## SmTaO3 in Ima2
ML-r²SCAN results
remark: 4f levels left out
predicted electronic band gap: 1.30 eV

## CrAg<sub>5</sub>Ga<sub>4</sub> in P4/mmm
ML-r²SCAN results
predicted electronic band gap: 0.00 eV

## AgMg(110) on Si3N4(10−10) (β-silicon nitride structure)
ML-r2SCAN+rVV10 results
remark: this method failed a lab check
work of separation W<sub>sep</sub>: 2.03 J/m^2

## Ir in Ti at 600 K
ML-r²SCAN results
intergranular segregation free energy: -0.53 eV

## amorphous calcium-silicon-carbon (12 at.% Ca, 44 at.% Si and 44 at.% C, density 1.552 g/cm³)
ML-r2SCAN+rVV10 results
remark: a learned potential made the glass
Young's modulus (Y): 72 GPa

## Sr<sub>7</sub>Os<sub>4</sub>O<sub>19</sub> in C2/m, neutral strontium vacancy defect, under strontium-rich conditions
ML-r²SCAN results
E<sub>f</sub>: 6.88 eV

## Ag2CaSiO4 in Pc, neutral O vacancy, O-rich
ML-HSE results
E<sub>f</sub>: 3.76 eV

## amorphous bismuth-tin-antimony-selenium (20 at.% Bi, 13 at.% Sn, 15 at.% Sb and 52 at.% Se)
ML-r2SCAN+rVV10 results
remark: a learned potential made the glass
volumetric mass density: 5.95 g cm⁻³

## a-Si<sub>23.4</sub>Ta<sub>7.3</sub>Al<sub>5.9</sub>O<sub>42.5</sub>N<sub>20.9</sub>
an ML model of a learned potential results
volumetric mass density: 3.85 g cm⁻³

## Ag<sub>4</sub>HF<sub>3</sub> in Cm
ML-r²SCAN results
electronic dielectric constant: 5.15

## Hf<sub>3</sub>Cu<sub>3</sub>SiTeO<sub>13</sub> in R3, oxygen vacancy defect
ML-HSE results
remark: further charges may be stable
acceptor level (0/-1) above E<sub>v</sub>: 2.07 eV

## a-Si<sub>23.3</sub>Sc<sub>12</sub>O<sub>64.7</sub>
an ML model of a learned potential results
volumetric mass density: 2.63 g cm⁻³